* Sr2La9MgAgSnBi4 in P3m1: ML-r2SCAN K$_{0}$ 41.5 GPa
* Al$_{2}$S$_{3}$ in Cc, Pd at the Al position, under the most favorable growth conditions for the defect: ML-r²SCAN with HSE06 band edges (remark: further charges may be stable) defect formation enthalpy with the Fermi energy at midgap 1.19 eV
* Ga(010)/KMgF$_{3}$(110) stack: ML-r²SCAN+rVV10 with HSE06 band edges n-type Schottky barrier height 3.31 eV
* Sr$_{3}$CoPtO$_{6}$ (11$\bar{2}$0) surface in R$\bar{3}$c, from the bulk band edges: ML-HSE06 IP 3.73 eV
* MoSeS in R3m, S-on-Mo antisite, under the most favorable growth conditions for the defect: ML-r²SCAN+rVV10 with HSE06 band edges (remark: further charges may be stable) defect formation enthalpy with the Fermi energy at midgap 3.70 eV
* Ca$_{8}$AlSb$_{2}$ in C2/m, Ca diffusion via vacancies, path: the easiest: ML-r²SCAN+rVV10 on a learned potential's paths migration energy 0.44 eV
* Cs$_{2}$NaVBr$_{6}$ in Fm$\bar{3}$m: ML-r²SCAN+U+rVV10 effective mass (holes) 4.8 mₑ
* InY$_{3}$N$_{4}$ (110) surface in Pmn2$_{1}$: ML-r2SCAN surface energy per unit area 1.29 J m⁻²
* RbNpI$_{4}$Cl$_{2}$ in P2$_{1}$/c: ML-r²SCAN+U+rVV10 average electron effective mass 8.8 mₑ
* Pb$_{5}$Sn$_{2}$Te$_{8}$ (20$\bar{1}$) surface in C2/m: ML-r²SCAN+rVV10 surface energy per unit area 0.32 J m⁻²
* Pd in Fm-3m, dilute Al solute: ML-r2SCAN enthalpy of solution from the pure element -2.68 eV
* bcc In, dilute Mo solute: ML-r2SCAN enthalpy of solution from the pure element 2.00 eV